Estimates for ideal, clean interfaces

Hf (0001)/HfMo₂ (111) junction
functional: ML-estimated r2SCAN+rVV10
work of separation: 5.99 J/m²

fcc Co (110)/Mo₅Si₃ (110) junction
functional: ML-estimated r2SCAN+rVV10
work of separation: 4.95 J/m²

Ag(001) on GaN(10−10) (wurtzite structure)
functional: ML-estimated r2SCAN+rVV10
remark: this method failed its lab check
work of separation: 1.37 J/m²

CoGe (001)/Pd₃Sn (110) junction
functional: ML-estimated r2SCAN+rVV10
work of separation: 3.45 J/m²

Im-3m Mo(100) on P6/mmm MgB2(10-11)
functional: ML-estimated r2SCAN+rVV10
work of separation: 3.94 J/m²

P-3m1 Ta2C(01-11) on Pm-3m NbO(110)
functional: ML-estimated r2SCAN+rVV10
work of separation: 2.17 J/m²

InBi (001)/YSb (100) junction
functional: ML-estimated r2SCAN+rVV10
work of separation: 0.49 J/m²

DyH₂ (111)/Co₂Si (001) junction
functional: ML-estimated r2SCAN+rVV10
work of separation: 2.51 J/m²

TaRu (101)/Cu₂SnS₃ (010) junction
functional: ML-estimated r2SCAN+rVV10
remark: this method failed a lab check: work of separation
work of separation: 2.93 J/m²

Pm-3m Fe4N(110) on Pnma Ir2Si(010)
functional: ML-estimated r2SCAN+rVV10
work of separation: 4.57 J/m²

C2/c LuNbO4(010) on I41/a BaWO4(101)
functional: ML-estimated r2SCAN+rVV10
work of separation: 0.58 J/m²

P63/mmc PdTe(0001) on Pm-3m HoHg(100)
functional: ML-estimated r2SCAN+rVV10
work of separation: 3.15 J/m²

P4/mmm MnPt(110) on P-3m1 PtSe2(0001)
functional: ML-estimated r2SCAN+rVV10
work of separation: 1.43 J/m²

Zr₅Te₆ (112̄0)/InGaAs₂ (100) [zincblende (110)] junction
functional: ML-estimated r2SCAN+rVV10
remark: this method failed a lab check: work of separation
work of separation: 1.01 J/m²

BaMoO₃ (110)/P₂O₅ (100) junction
functional: ML-estimated r2SCAN+rVV10
remark: this method failed a lab check: work of separation
work of separation: 1.1 J/m²

tetragonal GeO₂ (101)/BaI₂ (001) junction
functional: ML-estimated r2SCAN+rVV10
work of separation: 0.48 J/m²

HoHg (110)/Co₂MnSi (211) junction
functional: ML-estimated r2SCAN+rVV10
work of separation: 2.85 J/m²

Pm-3m RuAl(110) on Fm-3m CrN(100)
functional: ML-estimated r2SCAN+rVV10
remark: this method failed a lab check: work of separation
work of separation: 2.66 J/m²

Zn (101̄0)/SnO₂ (101) junction
functional: ML-estimated r2SCAN+rVV10
remark: this method failed a lab check: work of separation
work of separation: 1.24 J/m²

Ir₃Si₄ (100)/MgSiAs₂ (100) junction
functional: ML-estimated r2SCAN+rVV10
remark: this method failed a lab check: work of separation
work of separation: 2.34 J/m²

Cmcm YGe3(010) on Pm-3m Ca3SnO(110)
functional: ML-estimated r2SCAN+rVV10
remark: this method failed a lab check: work of separation
work of separation: 1.32 J/m²

TiW (100) [bcc (100)]/PtSb (101̄1) junction
functional: ML-estimated r2SCAN+rVV10
work of separation: 4.06 J/m²

Zr₂Si (001)/LuPd (100) junction
functional: ML-estimated r2SCAN+rVV10
work of separation: 3.58 J/m²

Sb₂Te₃ (0001)/BaSe₃ (101) junction
functional: ML-estimated r2SCAN+rVV10
work of separation: 0.33 J/m²

P3112 V6C5(0001) on Fd-3m YRh2(111)
functional: ML-estimated r2SCAN+rVV10
work of separation: 4.25 J/m²

Co₂MnGe (110)/CoGe₂ (111) junction
functional: ML-estimated r2SCAN+rVV10
work of separation: 2.96 J/m²

ZnO (101̄0)/NiTiO₃ (101̄1) junction
functional: ML-estimated r2SCAN+rVV10
work of separation: 1.67 J/m²

F-43m InP(110) on F-43m ZnSe(110)
functional: ML-estimated r2SCAN+rVV10
work of separation: 1.39 J/m²

Ti₂GaC (0001)/Ru (0001) junction
functional: ML-estimated r2SCAN+rVV10
work of separation: 5.6 J/m²

TaN (101̄1) (P6̄2m)/SrO (100) junction
functional: ML-estimated r2SCAN+rVV10
remark: this method failed a lab check: work of separation
work of separation: 1.28 J/m²

I-42d AgGaTe2(101) on Pm-3m RbAu(110)
functional: ML-estimated r2SCAN+rVV10
work of separation: 0.54 J/m²

V₃Si (100)/InSb (100) junction
functional: ML-estimated r2SCAN+rVV10
remark: this method failed a lab check: work of separation
work of separation: 2.64 J/m²